| Crystal | Theory | Remark | Density [g/cm³] |
|---|---|---|---|
| amorphous tin magnesium zinc tungsten oxide (Sn0.51Mg0.35Zn0.08W0.06O1.63) | ML-r2SCAN+rVV10 | a learned potential made the glass | 5.73 |
| amorphous Si28.6Al3.1B3.1O61.8N3.3 | ML-r2SCAN+rVV10 | a learned potential made the glass | 2.25 |
| amorphous S-Se-Ge-Te (27 at.% Se, 25 at.% Ge and 14 at.% Te, balance S) | ML-r2SCAN+rVV10 | a learned potential made the glass | 3.71 |
| amorphous B51Ni36W13 | ML-r2SCAN | a learned potential made the glass | 9.31 |